Estimates for ideal, clean interfaces

ML-estimated r2SCAN+rVV10 gives I-42d AgGaS2(101) on I4/mmm Rb2HgO2(001) a work of separation of 0.29 J/m².
ML-estimated r2SCAN+rVV10 gives the copper gallium diselenide (101)/aluminum antimonide (110) interface a work of separation of 0.74 J/m².